A fitted model's guesses for materials that may not exist (not first-principles results).

Ag2ZnSiS4 (Pmn21), As on S's site
functional: ML-DD-RSH-CAM
remark: further charges may be stable
trap level E_t − E_v (0/-1): 1.5 eV

Hg₉Sc₂Ge₄F₂₄ (P3̄)
functional: ML-r²SCAN
enthalpy of formation: -2.4 eV/atom

cubic Ta₃Al₂C(110)/tetragonal GeO₂(100)
functional: ML-r²SCAN+rVV10
remark: this method failed a lab check
ideal work of separation: 2.9 J/m²

amorphous Si-doped TeO₂ (17 cation % Si)
functional: ML-r²SCAN+rVV10
remark: a learned potential made the glass
material density: 5.2 g/cm3